{"formula": "ZnBe4Te5", "sg": "P21", "xc": "ML-HSEsol", "formation energy per atom [eV atom⁻¹]": -0.49}
{"formula": "Na2LiFeSb2", "sg": "P4/m", "case": "(121) surface", "xc": "ML-r²SCAN", "WF [eV]": 3.59}
{"formula": "La2AuNi3As4", "sg": "P-4m2", "xc": "ML-r²SCAN", "predicted E_gap [eV]": 0.00}
{"formula": "AuTiF6", "sg": "#2", "xc": "ML-r²SCAN+U", "K0 [GPa]": 22.2}
{"formula": "I4/mmm Bi2O2Te(112) on P63/mmc BN(0001)", "xc": "ML-r²SCAN+rVV10", "remark": "this method failed a lab check", "work of separation [J/m²]": 0.32}
{"formula": "Zr2Pt3Zn", "sg": "#99", "xc": "ML-r²SCAN", "plasma frequency [eV]": 4.10}
{"formula": "Li3AlW2O6(AsO4)2", "sg": "P-1", "xc": "ML-r²SCAN", "CBM effective mass [m_e]": 3.9}
{"formula": "Cu2Mo3P4", "sg": "#62", "xc": "ML-r²SCAN", "predicted E_gap [eV]": 0.00}
{"formula": "MgIn2F4", "sg": "#15", "xc": "ML-HSE", "predicted E_gap [eV]": 1.87}
{"formula": "Hf2Zr3N5", "sg": "#187", "xc": "ML-r²SCAN", "αV/3 at 300 K [×10⁻⁶ K⁻¹]": 6.4}
{"formula": "CaPd(PO4)2", "sg": "#147", "xc": "ML-HSE06 with spin-orbit coupling where it matters", "CBM effective mass [m_e]": 7.6}
{"formula": "amorphous Ti89Sc11 oxide", "xc": "ML-r²SCAN with HSE06's shift", "remark": "a learned potential made the glass; this method failed a lab check", "predicted Tauc optical gap [eV]": 4.05}
{"formula": "Pd(110)/1L h-BN contact", "xc": "ML-r²SCAN+rVV10 with HSE06 band edges", "remark": "this method failed a lab check", "n-type Schottky barrier [eV]": 2.69}
{"formula": "Hf0.43Si0.4La0.17O0.918N0.665 glass", "xc": "ML-r²SCAN+rVV10", "remark": "a learned potential made the glass", "density ρ [g/cm3]": 6.62}
{"formula": "Zr5CGe3", "sg": "#193", "case": "(10-10) face", "xc": "an ML model of the study of adsorption in HSE06+D4 (starting from r²SCAN's structures)", "adsorption energy ΔE_N calculated with HSE06+D4 [eV]": -1.86}
{"formula": "Ra2AcNbO6", "sg": "#12", "xc": "ML-r²SCAN", "CBM effective mass [m_e]": 0.77}
{"formula": "CuInSiTe4", "sg": "I-4", "case": "(101) surface", "xc": "ML-r²SCAN+rVV10", "surface energy γ [J/m²]": 0.50}
{"formula": "BeZr electrode on amorphous Al2O3", "xc": "ML-r²SCAN", "remark": "a learned potential made the glass", "work of separation with slabs frozen at the interface geometry [J/m²]": 3.44}
{"formula": "Mo4AlC2", "sg": "#63", "xc": "ML-r²SCAN", "K0 [GPa]": 263}
{"formula": "TiAl(101) on top of Y2Si2O7(111)", "xc": "ML-r²SCAN+rVV10 with HSE06 band edges", "n-type Schottky barrier [eV]": 1.83}
{"formula": "Ta2SrS5", "sg": "Cmcm", "case": "neutral S vacancy, S-rich", "xc": "ML-r²SCAN+rVV10", "formation enthalpy [eV]": 2.93}
{"formula": "Mg0.77Ta0.23O0.715N0.42 glass", "xc": "ML-r²SCAN+rVV10", "remark": "a learned potential made the glass", "density ρ [g/cm3]": 5.03}
{"formula": "Sb26Se74 glass", "xc": "ML-r²SCAN+rVV10", "remark": "a learned potential made the glass", "density ρ [g/cm3]": 4.94}
{"formula": "Ba4TiN4", "sg": "P-1", "xc": "ML-r²SCAN", "CBM effective mass [m_e]": 0.88}